Surrogate-model predictions

crystal	functional	interfacial work of separation [J/m2]
tetragonal germanium dioxide (100)/titanium dioxide (110) [P4₂/mnm]	surrogate r²SCAN+rVV10	0.39